Approximate values: calculated results with some random noise added.

For a scandium-site vacancy next to a fluorine dopant on an oxygen site in cubic Sc$_2$O$_3$ (Ia-3) (remark: the host may rearrange around F_O–v_Sc(+1)), the binding energy (positive if they attract) (F_O(+1) + v_Sc(0) → F_O–v_Sc(+1)) at the approximate r2SCAN meta-GGA level of theory is about 0.79 eV.
As for Tl in place of Ge or Si at the interface of Ge on Si(001) (0.84×10¹⁴ per cm²), the segregation energy (from the interior of Si) with approximate r2SCAN meta-GGA comes out at -0.4 eV.
Within the approximate HSE06 + SOC approximation, the electron barrier from the first layer into the second for Hg0.1875Cd0.75Mg0.0625Te/Hg0.6875Zn0.3125Te on CdTe(001) takes the value about -0.54 eV.
The entry for Al on Si's site next to B on Si's site in 4H-SiC (P63mc) records the approximate HSE06 hybrid DFT binding energy (positive if they attract) (between neutral defects) as about 0.4 eV.
For a substitutional beryllium atom next to a substitutional beryllium atom in cubic diamond (C), the transition level above valence band (-1/-2) expected from approximate r2SCAN meta-GGA is about 1.82 eV.
What does approximate r2SCAN meta-GGA give for the transition level above valence band (0/-1) of Sc on Hf's site next to Sr on Hf's site in HfZrO4 (Pc, an ordered alloy)? about 0.0 eV.
The short answer is that the approximate HSE06 hybrid DFT top of the highest hop in which the guest moves for aluminum-vacancy-assisted migration of aluminum-site hafnium in corundum Al$_2$O$_3$ (q = -2) is 2.63 eV.
Note that the approximate r2SCAN meta-GGA shift of the band offsets (In0.5Al0.5P less In0.5Ga0.5P) for Bi incorporated on the P sublattice at the In$_{0.5}$Al$_{0.5}$P-on-In$_{0.5}$Ga$_{0.5}$P(001) interface (0.78·10¹⁴ at./cm²) is 0.0 eV.
The approximate r²SCAN+rVV10 with HSE06 band edges result for the valence offset (film less substrate) of I-42d AgGaTe2(101) on I4/m CsAgO(110) is 0.93 eV.
For reference, the approximate HSE06 + SOC shift of the electron barrier for the sulfur dopant replacing silicon at film site 9, next to 6 Ti and 3 Si atoms, in sample 1 of an amorphous Ti$_{0.50}$Si$_{0.50}$ contact to silicon is about -0.04 eV.
Going by approximate HSE06 hybrid DFT, the transition level below conduction band (+2/+1) for a hydrogen interstitial defect next to an oxygen dopant on a nitrogen site in hexagonal BN (remark: O_N–H_i(+2) is lower with its parts further apart) should be about 5.7 eV.
For reference, the approximate r2SCAN meta-GGA energy relative to the main interface site (in place of Si, in the sixth atomic layer of Si) for bismuth substituted for germanium or silicon at the interface of Ge grown on Si(111) (1.95·10¹⁴ at./cm²) is about 0.0 eV.
Our approximate PBE0 estimate of the transition level above valence band (0/-1) for a lithium dopant on an aluminum site next to a boron dopant on an aluminum site in AlN is about 1.54 eV.
For reference, the approximate HSE06 + SOC segregation energy from the bulk for the P-on-Ge substitutional defect in the amorphous Ti$_{0.50}$(Si,Ge)0.50 overlayer on Si$_{0.5}$Ge$_{0.5}$ (contact sample 7, site 3, neighbouring atoms: 1 Ti and 3 Si) is -1.4 eV.
Evaluating the shift of the electron barrier for the arsenic dopant replacing silicon at film site 1, next to 6 Ti and 2 Si atoms, in sample 11 of an amorphous Ti$_{0.50}$Si$_{0.50}$ contact to silicon with approximate r²SCAN (VASP, unrelaxed) gives -0.02 eV.
In this work, the migration barrier (within the (0 0 1) plane) for titanium interstitial migration in rhombohedral YOF (q = +2, unpaired electrons: 2) (remark: 1 of the search's elastic bands or relaxations gave no result, which could hide a lower path; r2SCAN's barrier changed by +0.44 eV from the smaller supercell to the larger, so it may not be converged in the cell's size; In r2SCAN the search met a form with two or more host atoms on other elements' sites, 3.8 eV under the path's top) at the approximate r2SCAN meta-GGA level is 4.7 eV.
For Ta on AlAs(110) (remark: this method failed a lab check: a barrier's change between two contacts on one III–V crystal; this method failed a lab check: a barrier's change between two nitrides or other such compounds on Si or Ge), the approximate r²SCAN with HSE06 band edges electron barrier is 0.7 eV.
